Learned estimates of DFT results for real and hypothetical materials (not first-principles results)

ML-r2SCAN run on rhombohedral ScW2C3 (space group R-3m, No. 166) finished: ρ(300 K) = 59 μΩ cm